Estimates, from a fitted model

For each compound: ML-estimated forbidden gap [electronvolts]; ML-estimated enthalpy of formation [eV/atom]; ML-estimated thermal conductivity k [W/mK]; ML-estimated modulus of rigidity [GPa]; ML-estimated characteristic Debye temperature [K]
Y₀.₄Gd₀.₆SiF₇ = 9.5 -3.89 2.45 27.0 354
AsPMg (Pmn21) = 1.7 -0.46 4.10 23.1 320
Hg0.01Zn0.99O = 3.1 -1.79 24.7 43.6 415
Rb3CoOsBr9 = 1.7 -1.19 0.57 6.4 123
WSe₁.₈₈S₀.₁₂ = 1.6 -0.65 23.4 37.9 235
KTa0.94Nb0.06O3 = 3.4 -2.93 9.4 118 495
Ba₄SbAsO = 0.9 -1.68 0.74 21.4 187
Cs3Bi2F9 = 4.8 -2.67 0.57 11.7 178
BaLa₂Zn₀.₄Pd₀.₆O₅ = 2.6 -3.04 1.46 54 351
Sr₂Na₀.₉₅Ag₀.₀₅YbO₄ = 4.0 -3.10 3.02 55 393
GeO₁.₆S₀.₄ = 4.5 -1.63 8.1 26.3 341
K₂Zr₃Zn₃Te₁₀ = 0.75 -0.94 0.72 13.1 152
EuHgPbS₄ = 1.6 -1.00 0.79 19.0 178
KLaBr₄ = 5.3 -2.24 0.82 8.7 156
BiMn₀.₉Ca₀.₁VO₅ = 1.8 -2.05 1.64 31.8 316
CsLaMgS3 = 3.7 -2.00 1.01 16.1 214
Lu₀.₅₉Ho₀.₄₁VO₄ (I4₁/amd, no. 141) = 3.7 -3.15 6.8 54 409
LiAsCuO₄ = 3.0 -1.57 3.80 41.3 445
KPSeO₂ = 3.7 -1.88 1.91 8.9 208
TaZn2NiBO7 = 3.5 -2.29 2.26 71 480
Cs₂Na₃In₃W₆O₁₉ = 1.7 -2.06 2.75 50 335
Ba₃K₂Ge₂Se₈ = 2.5 -1.46 0.72 12.5 171
SiZrZn3Te8Cd = 1.0 -0.56 0.78 16.8 183
H3Sr2NbN4 = 2.7 -0.86 2.95 31.8 356